Calculated results with some random noise added

According to approximate HSE06, Al on Hf's site next to N on O's site in monoclinic HfO2 in P21/c has a transition level above valence band (+2/-2) of 2.9 eV.